Output of a DFT surrogate for possibly hypothetical materials.

[ML-r2SCAN+rVV10] ordered YTe₀.₂Se₀.₈ (No. 12): spectral width of the indefinite-permittivity range = 0.00 eV
[ML-r2SCAN+rVV10] CaPt₂As₂ (No. 11): spectral width of the indefinite-permittivity range = 0.00 eV
[ML-r2SCAN meta-GGA] LaLiAl₆ (No. 123): spectral width of the indefinite-permittivity range = 0.00 eV
[ML-r2SCAN meta-GGA] IrPt2Au (R-3m): spectral width of the indefinite-permittivity range = 0.00 eV
[ML-r2SCAN+rVV10] BaTe₁₂As₂P₃Se₆ (No. 84): spectral width of the indefinite-permittivity range = 0.02 eV
[ML-r2SCAN+rVV10] CuNi₁₄Te₁₄As₂Se₈ (No. 6): spectral width of the indefinite-permittivity range = 0.00 eV
[ML-r2SCAN meta-GGA] Sc₆Fe₄Ni₂Bi₃ (No. 166): spectral width of the indefinite-permittivity range = 0.00 eV
[ML-r2SCAN meta-GGA] Ti₃CuN (No. 63): spectral width of the indefinite-permittivity range = 0.00 eV
[ML-r2SCAN meta-GGA] BaCa₈La₅In₂Rh₄ (No. 12): spectral width of the indefinite-permittivity range = 0.00 eV
[ML-r2SCAN meta-GGA] ordered Ba₀.₇Ca₀.₃ (No. 38): spectral width of the indefinite-permittivity range = 0.00 eV
[ML-r2SCAN meta-GGA] YLa₃In₄ (No. 123): spectral width of the indefinite-permittivity range = 0.00 eV
[ML-r2SCAN meta-GGA] Sr₂Zr₁₇Sc₂Ga₁₇ (No. 12): spectral width of the indefinite-permittivity range = 0.00 eV